Surrogate-model predictions

formula & symmetry & system & functional & result \\
\hline
HfO$_2$ (hafnium oxide) & Pca2$_1$ & complex of hafnium-site phosphorus and oxygen-site fluorine & ML-estimated hybrid DFT (HSE06) & association energy (neutral pair from neutral constituents, energy cost of separating the pair) 2.34 eV \\
α-tin monoxide & P4/nmm & complex of oxygen-site chlorine and tin-site aluminum & ML-predicted hybrid DFT (HSE06) & association energy ((Al$_{\mathrm{Sn}}$-Cl$_{\mathrm{O}}$) (q = 0) from Al$_{\mathrm{Sn}}$ (q = -1) + Cl$_{\mathrm{O}}$ (q = +1), energy cost of separating the pair) 0.55 eV \\
monoclinic ZrO2 & P21/c & N on O's site next to Zn on Zr's site & surrogate hybrid DFT (HSE06) & association energy (Fermi level at the host's own trapped hole's level, energy cost of separating the pair) 2.17 eV \\
wurtzite aluminum nitride & P6$_3$mc & complex of chlorine in an interstitial position and aluminum-site tantalum & estimated hybrid DFT (HSE06) & association energy ((Ta$_{\mathrm{Al}}$-Cl$_{\mathrm{i}}$) (q = +1) from Ta$_{\mathrm{Al}}$ (q = +2) + Cl$_{\mathrm{i}}$ (q = -1), energy cost of separating the pair) 1.95 eV \\
HfZrO$_4$ (HZO) & Pc & complex of interstitial oxygen and zirconium-site sodium, ordered alloy phase & estimated hybrid DFT (HSE06) & association energy (E$_F$ = E$_v$ + E$_g$/2, energy cost of separating the pair) -0.12 eV \\
c-silicon & - & complex of oxygen in an interstitial position and copper in an interstitial position & surrogate hybrid DFT (HSE06) & association energy (E$_F$ = E$_v$ + E$_g$/2, energy cost of separating the pair) 0.28 eV \\
wurtzite ZnO & P63mc & Zr on Zn's site next to interstitial C & ML-predicted hybrid DFT (HSE06) & association energy ((Zr$_{\mathrm{Zn}}$-C$_{\mathrm{i}}$) (q = +1) from Zr$_{\mathrm{Zn}}$ (q = +2) + C$_{\mathrm{i}}$ (q = 0) + e⁻, energy cost of separating the pair) 0.56 eV \\
zinc blende SiGe & F$\bar{4}$3m & complex of silicon-site nitrogen and silicon-site bismuth, ordered alloy phase & ML-predicted hybrid DFT (HSE06) & association energy ((Bi$_{\mathrm{Si}}$-N$_{\mathrm{Si}}$) (q = +1) from Bi$_{\mathrm{Si}}$ (q = +1) + N$_{\mathrm{Si}}$ (q = 0), energy cost of separating the pair) 0.38 eV \\
cubic indium phosphide & F$\bar{4}$3m & complex of indium-site nickel and indium-site cadmium & ML-predicted hybrid DFT (HSE06) & association energy (n-type limit, E$_F$ = E$_c$, energy cost of separating the pair) -0.22 eV \\
beta-Ga2O3 & C2/m & P on O's site next to Ti on Ga's site & ML-predicted hybrid DFT (HSE06) & association energy ((P$_{\mathrm{O}}$-Ti$_{\mathrm{Ga}}$) (q = +6) from P$_{\mathrm{O}}$ (q = +5) + Ti$_{\mathrm{Ga}}$ (q = +1), energy cost of separating the pair) -1.42 eV \\
alpha-alumina & R$\bar{3}$c & complex of hydrogen in an interstitial position and copper in an interstitial position & surrogate hybrid DFT (HSE06) & association energy ((Cu$_{\mathrm{i}}$-H$_{\mathrm{i}}$) (q = -2) from Cu$_{\mathrm{i}}$ (q = -1) + H$_{\mathrm{i}}$ (q = -1), energy cost of separating the pair) 0.32 eV \\
3C-silicon carbide & - & complex of copper in an interstitial position and carbon-site ruthenium & estimated hybrid DFT (HSE06) & association energy (neutral pair from neutral constituents, energy cost of separating the pair) 1.25 eV \\